amorphous SiO2/HfO2 gate stack with 50% V–50% Sr oxide dipole layer
functional: ML-r²SCAN
remark: a learned potential made the glass; this method failed a lab check; the HfO2 is largely crystalline
threshold voltage shift ΔV_th: -0.64 V

Co4In3Sn in P-6
functional: ML-r²SCAN
G-modulus: 53 GPa

BiScO3/NaTaO3 on Ba0.5Pb0.5Zr0.5Sn0.5O3(001)
functional: an ML model of a dielectric-dependent hybrid+SOC
remark: this method failed a lab check
VBM of BiScO3 relative to NaTaO3: 0.5 eV

Ba2LiGa(10-10) surface in P63/mmc, #194
functional: ML-RPBE
hydrogen adsorption energy calculated with the RPBE functional: -0.4 eV

melt-quenched amorphous B0.71Ge0.29O1.645
functional: ML-r2SCAN+rVV10
remark: a learned potential made the glass
Young's modulus: 31 GPa

Al3Sn(210) surface in Pm-3n, #223
functional: ML-r2SCAN+rVV10
work function: 4.2 eV

Sc3PdS in Cmcm, (011) surface
functional: ML-r²SCAN
surface energy σ: 1.2 J m⁻²

melt-quenched amorphous Ga0.5In0.06Ge0.05S0.39
functional: ML-r2SCAN with HSE06's shift
remark: a learned potential made the glass; this method failed a lab check
predicted Tauc gap: 1.2 eV

YbBiBr3Cl3 in C2, neutral Cl vacancy, Cl-rich
functional: ML-r2SCAN+rVV10
ΔE_f: 1.6 eV

P42/mnm RuO2(110) on P-4m2 Ga2AsP(100) [zincblende (110)]
functional: ML-r2SCAN+rVV10
remark: this method failed a lab check
separation work: 1.6 J m⁻²

hexagonal MgTe(10-10) with a hexagonal CaTa4O11(10-12) overlayer
functional: ML-r2SCAN+rVV10 with HSE06 band edges
VBM of CaTa4O11 relative to MgTe: -2.8 eV

SrPbS4 in P4/nbm, #125, V_Pb center, at the chemical potential limit most favorable to the defect
functional: ML-r2SCAN+rVV10 with HSE06 band edges
remark: further charges may be stable
E_form (E_F at midgap): 0.0 eV

Ba3Gd2O6 in I4/mmm, #139
functional: ML-HSE
high-frequency relative permittivity: 3.7

CaBi in Cmcm, #63
functional: ML-r²SCAN
room-temperature resistivity: 44 uOhm cm

Cu3Ga(102) surface in I-42d, #122
functional: ML-r²SCAN
r²SCAN adsorption energy of H2O: -0.4 eV

BeHgSn2As4 in I-4, #82
functional: ML-r²SCAN
effective mass of a hole (m*_h): 0.30 m_0

Ca3PbCl8 in R-3m, #166
functional: ML-HSE
predicted band gap E_g: 5.0 eV

Hf(0001) coating on LaAlO3(10−10)
functional: ML-r2SCAN+rVV10 with HSE06 band edges
n-type Schottky barrier height: 1.2 eV

Sr2AcUO6(100) surface in P21/c, #14
functional: ML-r2SCAN+U+rVV10
VBM depth below vacuum: 3.3 eV

MnSb2Se4 in C2/m, #12, V_Sb (q = 0) center, μ_Sb at the Sb-rich limit
functional: ML-r2SCAN+rVV10
ΔE_f: 1.3 eV

Mg2CdN2 in C2/m
functional: ML-r²SCAN
ε(0): 13

CuZn(110) on ScN(001) (rock salt structure)
functional: ML-r2SCAN+rVV10 with HSE06 band edges
n-type Schottky barrier height: -0.1 eV

InB2O4Cl in P-1
functional: ML-HSE
high-frequency relative permittivity: 2.9

V2AlC/AlGaAs2(001) metal-semiconductor junction
functional: ML-r2SCAN with HSE06 band edges
remark: this method failed a lab check
n-type Schottky barrier height: 0.8 eV